Surrogate-model predictions

{"formula": "4H-SiC", "case": "nearest-neighbour configuration of an interstitial O atom and Pd at a site normally held by Si", "xc": "estimated HSE06", "binding energy (positive if they attract) (Pd_Si(-1) + O_i(0) → Pd_Si–O_i(-1)) [eV]": 0.77}
{"formula": "ferroelectric orthorhombic HfO2", "case": "vanadium interstitial next to aluminum on the hafnium site", "xc": "ML-predicted HSE06", "remark": "shallow levels aren't counted", "(3−/4−) thermodynamic transition level above the valence band edge [eV]": 5.89}
{"formula": "Ga2O3", "sg": "C2/m", "case": "vanadium migration by the interstitial mechanism, β-phase, charge +5", "xc": "ML-estimated DFT-r2SCAN", "migration barrier [eV]": 1.1}
{"formula": "HfZrO4", "sg": "Pc", "case": "one Si atom in place of a host Zr atom adjacent to Ta on the Hf sublattice, an ordered alloy", "xc": "surrogate HSE06", "neutral-state association energy [eV]": 0.17}
{"formula": "c-Si", "case": "Li_i defect next to a single Bi atom replacing Si", "xc": "ML-predicted HSE06", "E_B (neutral) [eV]": 0.18}
{"formula": "SiO2", "case": "Sc atom at an interstitial site carrying total charge +3, α-quartz", "xc": "estimated HSE06", "long-range migration barrier [eV]": 0.45}
{"formula": "Al2O3", "case": "-2 state of Re substituting Al and migrating via a Al vacancy, corundum", "xc": "surrogate r2SCAN", "diffusion barrier [eV]": 3.05}
{"formula": "2H-WSe2", "sg": "P63/mmc", "case": "substitutional S on the Se site immediately neighbouring one O atom in place of a host Se atom", "xc": "ML-predicted HSE06", "energy gain upon O_Se(0) + S_Se(0) → O_Se–S_Se(0) [eV]": 0.03}
{"formula": "B1 MgO", "case": "B_Mg-Li_i complex", "xc": "surrogate HSE06", "binding energy associated with B_Mg(-2) + Li_i(+1) → B_Mg–Li_i(-1) [eV]": 2.12}
{"formula": "wurtzite AlN", "case": "As on N's site next to Na on Al's site", "xc": "surrogate HSE06", "remark": "shallow levels aren't counted", "+2/+1 charge-state transition energy above the VBM [eV]": 1.67}
{"formula": "BeO", "sg": "P63mc", "case": "interstitial Au atom [0], wurtzite", "xc": "surrogate r2SCAN", "migration barrier [eV]": 0.85}
{"formula": "wurtzite ZnO", "case": "nearest-neighbor pair of a vacancy on the Zn site and substitutional Nb on the Zn sublattice", "xc": "ML-predicted HSE06", "binding energy for E_F pinned at the valence band's top [eV]": 1.15}
{"formula": "rutile SnO2", "case": "first-neighbour pair formed by As substituting for O and the Ga_Sn substitutional defect", "xc": "estimated HSE06", "reaction energy gain for As_O(+1) + Ga_Sn(-1) → As_O–Ga_Sn(0) [eV]": 1.24}
{"formula": "bixbyite In2O3", "case": "interstitially diffusing Bi, q = +3", "xc": "surrogate HSE06", "long-range migration barrier [eV]": 1.74}
{"formula": "bulk 2H-MoS2", "case": "Si on Mo's site next to Ta on Mo's site", "xc": "ML-estimated HSE06", "binding energy of the complex formed via Si_Mo(0) + Ta_Mo(-1) → Si_Mo–Ta_Mo(-1) [eV]": 0.02}
{"formula": "orthorhombic Si2N2O", "case": "nearest-neighbor pair of a F atom at an interstitial site and Na on the Si site", "xc": "ML-predicted HSE06", "binding energy at E_F = the valence band's top [eV]": 1.38}
{"formula": "NiSi", "sg": "Pnma", "case": "Ba migration by the vacancy mechanism, orthorhombic, on Si's site, paired with a vacancy of Si", "xc": "ML-estimated r2SCAN", "hopping barrier for long-range diffusion [eV]": 2.2}
{"formula": "zinc-blende GaAs", "case": "single Mn atom replacing Ga and a single Ga vacancy side by side", "xc": "ML-estimated HSE06", "Fermi-level-dependent binding energy at mid-gap [eV]": 0.1}
{"formula": "Y2O3", "sg": "Ia-3", "case": "interstitially diffusing N with charge +1, bixbyite", "xc": "ML-estimated r2SCAN", "rate-limiting migration barrier [eV]": 1.59}
{"formula": "alpha-SnO", "sg": "P4/nmm", "case": "Be on Sn's site next to interstitial vanadium (V, which isn't a vacancy)", "xc": "estimated HSE06", "binding energy E_b (Be_Sn′ + vanadium_i•• -> (Be_Sn–vanadium_i)•, positive means attraction) [eV]": 2.41}
{"formula": "rhombohedral LaAlO3", "sg": "R-3c", "case": "complex of Nb on the La sublattice and Be on the La sublattice at nearest-neighbour separation", "xc": "surrogate HSE06", "remark": "shallow levels aren't counted", "+1/0 level, VBM-referenced [eV]": 3.32}
{"formula": "CdTe", "case": "Se on the Te site paired with a Te vacancy carrying total charge 0, zinc-blende", "xc": "ML-r2SCAN", "diffusion barrier [eV]": 1.61}
{"formula": "rutile TiO2", "case": "B_Ti-Te_O complex", "xc": "estimated HSE06", "complex binding energy for total charge -1 [eV]": 1.1}
{"formula": "zinc-blende BAs", "case": "Sb_B-Sn_B pair", "xc": "surrogate HSE06", "remark": "shallow levels aren't counted", "distance of the +3/+2 level below the conduction band [eV]": 1.21}
{"formula": "rutile GeO2", "case": "interstitial Cr next to interstitial K", "xc": "estimated HSE06", "binding energy (positive if they attract) (Fermi level at the valence band's top) [eV]": -0.82}
{"formula": "ZrO2", "case": "-6 state of Be substituting Zr and migrating via a Zr vacancy, monoclinic", "xc": "ML-r2SCAN", "energy barrier for diffusion (excluding formation) [eV]": 1.86}
{"formula": "cuprite (Cu2O)", "case": "Na substituting for Cu immediately neighbouring Ta on the Cu sublattice", "xc": "ML-predicted HSE06", "binding energy (positive if they attract) (between neutral defects) [eV]": 0.17}
{"formula": "InGaZnO4", "sg": "P2/m", "case": "nearest-neighbour configuration of the As-on-O substitution and Y on the Ga sublattice, an ordered alloy", "xc": "surrogate HSE06", "remark": "shallow levels aren't counted", "+2/+1 level relative to the VBM [eV]": 1.4}
{"formula": "GaSb", "sg": "F-43m", "case": "Nb(Ga) diffusing via V(Ga) in charge state +1, zinc-blende", "xc": "ML-predicted r2SCAN", "migration barrier [eV]": 1.78}
{"formula": "diamond-cubic Ge", "case": "zinc replacing a germanium atom paired with an O_i interstitial", "xc": "surrogate HSE06", "complex binding energy for total charge 0 [eV]": 0.21}